Estimated by a model fitted to DFT

hexagonal NbSe2(0001) deposited on orthorhombic RuP2(010) by estimated r2SCAN+rVV10 (remark: this method failed a lab check: work of separation) => work of separation per unit area 0.66 J m⁻²
rhombohedral Ga2O3(01-12) deposited on α-B6O(01-12) by estimated r2SCAN+rVV10 => work of separation per unit area 3.05 J m⁻²